Estimates from a network trained on simulations for possibly hypothetical materials (not simulated directly).

ML-r2SCAN meta-GGA predicts that rhombohedral Sr6RhGe [R-3, No. 148] has an elastic constant (C11) of 34 GPa. ML-r²SCAN+rVV10 predicts that triclinic Rb3AgSn3S8 [P-1, No. 2] has an elastic constant (C11) of 38 GPa. ML-r2SCAN meta-GGA predicts that orthorhombic KPbF3 [Pnma, No. 62] has an elastic constant (C11) of 48 GPa. ML-r2SCAN meta-GGA predicts that monoclinic La2Tl2In [C2/c, No. 15] has an elastic constant (C11) of 86 GPa.